Predictions of a model fitted to DFT for possibly hypothetical materials:

[ML-HSE06+SOC] AlAs0.75Sb0.25/In0.1875Al0.5Ga0.3125P0.1875Sb0.8125 on InP(001) (remark: this method failed a lab check): VBM of AlAs0.75Sb0.25 relative to In0.1875Al0.5Ga0.3125P0.1875Sb0.8125 = -0.69 eV
[ML-r2SCAN] ZnCoGe2O6 (space group C2/c), (010) surface: ionization potential (IP) = 5.70 eV
[ML-HSE06] Ni4 O13 Pd2 Zn2 Zr3 (space group P2/m, No. 10): predicted bandgap energy = 1.46 eV
[ML-r2SCAN] As3 B2 Pd3 Sb2 (space group Pnma, No. 62): Drude plasma frequency calculated with r2SCAN = 2.99 eV
[an ML model of the study of a defect (r2SCAN+rVV10, against HSE06's band edges)] Sb16Se21S3 (space group P-1), N on Se's site (remark: further charges may be stable): E_form (mid-gap Fermi level, growth conditions favoring the defect) = 2.24 eV
[ML-HSE06 with spin-orbit coupling where it matters, over all directions] Bi7 La1 O24 Ti6 (space group P1, No. 1): electron effective mass = 1.14 m_0
[ML-r2SCAN+D3] S-Ge-Te-Ga glass (15 at.% Ge, 13 at.% Te and 12 at.% Ga, balance S) (remark: a learned potential made the glass): formation energy per atom = -0.28 eV/atom
[ML-r2SCAN+U] Al1 O4 V1 Zn1 (space group Imma, No. 74): electron effective mass = 5.6 m_0
[ML-r2SCAN] zinc gallium telluride (space group I-4, No. 82): electronic part of the relative permittivity (εel) = 8.9
[ML-r2SCAN] Ba3 Bi1 Cu1 O18 Sr2 Ti5 (space group P3m1, No. 156): electron effective mass = 4.7 m_0
[ML-r2SCAN+rVV10] Ba2 Ca3 S3 Sr1 Te3 (space group P-1, No. 2): predicted bandgap energy = 1.94 eV
[ML-r2SCAN] manganese metavanadate (space group C2/m, No. 12), neutral O vacancy (Vac_O), oxygen chemical potential at its upper limit: E_form = 3.26 eV